Estimates, from a fitted model

Furthermore, Pr3Bi13O24 exhibits an ML-estimated highest optical phonon frequency of 620 cm⁻¹.
Gd$_6$Cl$_{13}$ shows an ML-estimated band gap of around 2.05 electron-volts.
Quick answer: F$_3$Lu$_{0.9}$Tb$_{0.1}$ has a room-temperature ML-estimated optical dielectric constant of 2.4.
So the ML-estimated θ_D of La0.6Sr1.4PtGe3 is 303 K.